Estimates, from a fitted model

Columns: ML-estimated energy gap [eV]; ML-estimated formation enthalpy [eV/atom]
Ba₃PrRhSe₆ [R3̄c, rhombohedral] | 1.20 -1.79
Li6Zn2SiO7 | 5.28 -2.32
RbAuBr₄O₁₂ [P1, triclinic] | 2.83 -0.21
Sn₂As₂Se₅ | 1.05 -0.32
NdTl₂P₂S₇ [P2₁/c, monoclinic] | 2.58 -0.87
ZrNbN₃ | 1.55 -1.39
K2ZrI6 | 2.22 -1.37
Ga4Co8O17 | 2.26 -1.67